These calculated values have been blurred a little, so none is exact

compound, symmetry, system, method, "complex binding energy (neutral pair from neutral constituents, positive if bound) [eV]"
wurtzite GaN, #186, Si(Ga)-v(N) associate, approximate HSE06, 0.29